SnRb2Br4Cl2 [#12] | ML-r2SCAN+rVV10 | effective mass of electrons: 0.55 mₑ
TiCr3Ag3S8 [#124] | ML-r2SCAN meta-GGA | effective mass of electrons: 1.67 mₑ
IrCu2Ca2O6 [#8] | ML-r2SCAN meta-GGA | effective mass of electrons: 4.9 mₑ
MoZnBa2O6 [#225] | ML-r2SCAN meta-GGA | effective mass of electrons: 1.75 mₑ
Sr3S2O9 [P63/mmc] | ML-r2SCAN meta-GGA | effective mass of electrons: 0.60 mₑ
Zr8Y2O19 [#115] | ML-r2SCAN meta-GGA | effective mass of electrons: 0.88 mₑ
HgTlSe8Br7 [#60], carriers: electrons | ML-HSE06 with spin-orbit coupling where it matters, over all directions | effective mass of electrons: 1.07 mₑ
Mg4Ca5P10 [#15] | ML-r2SCAN meta-GGA | effective mass of electrons: 0.61 mₑ
CsC4O3N2H4F [P-1] | ML-r2SCAN meta-GGA | effective mass of electrons: 7.2 mₑ
Mg4SrS5 [#12] | ML-r2SCAN meta-GGA | effective mass of electrons: 0.47 mₑ
MgZn2F6 [#15] | ML-r2SCAN+U+rVV10 | effective mass of electrons: 0.52 mₑ
ErYO3 [#11] | ML-r2SCAN+U | effective mass of electrons: 0.57 mₑ
TlFr3F6 [#139] | ML-r2SCAN meta-GGA | effective mass of electrons: 0.69 mₑ
Al2SrSi6O16 [#1] | ML-r2SCAN meta-GGA | effective mass of electrons: 0.53 mₑ
BeSnF6 [R-3] | ML-r2SCAN meta-GGA | effective mass of electrons: 0.74 mₑ
Ca5Ge2Te2 [I4/mmm] | ML-r2SCAN+rVV10 | effective mass of electrons: 0.82 mₑ
SrAsF5 [#14] | ML-r2SCAN meta-GGA | effective mass of electrons: 1.69 mₑ
C8H23Cl2As3V [#12] | ML-r2SCAN+rVV10 | effective mass of electrons: 10.4 mₑ
V9Al3Mg6B4O39 [#129] | ML-r2SCAN meta-GGA | effective mass of electrons: 14.6 mₑ
TaBaF7 [#11] | ML-r2SCAN meta-GGA | effective mass of electrons: 18.7 mₑ
SBr2O6 [#15] | ML-r2SCAN+rVV10 | effective mass of electrons: 1.40 mₑ
BiInZr2F14 [#14] | ML-r2SCAN meta-GGA | effective mass of electrons: 3.0 mₑ
AlLaCaO4 [#12] | ML-r2SCAN meta-GGA | effective mass of electrons: 0.97 mₑ
Ca4ZnO5 [R-3m] | ML-r2SCAN meta-GGA | effective mass of electrons: 0.48 mₑ
GdOI [#129] | ML-r2SCAN+rVV10 | effective mass of electrons: 6.7 mₑ
CdBiFrCl6 [#149] | ML-r2SCAN+rVV10 | effective mass of electrons: 1.36 mₑ
Re3Ba5O15Br [#185] | ML-r2SCAN meta-GGA | effective mass of electrons: 22.4 mₑ
Ca6HfTh4ZrN12 [P-1] | ML-r2SCAN meta-GGA | effective mass of electrons: 0.47 mₑ
SnIn2Se4 [#9] | ML-r2SCAN+rVV10 | effective mass of electrons: 0.52 mₑ
LiSbS2 [#9] | ML-r2SCAN meta-GGA | effective mass of electrons: 0.38 mₑ
Zn3Na2F8 [#12] | ML-r2SCAN meta-GGA | effective mass of electrons: 0.54 mₑ
Si4H16N2O10 [#2] | ML-r2SCAN+rVV10 | effective mass of electrons: 0.60 mₑ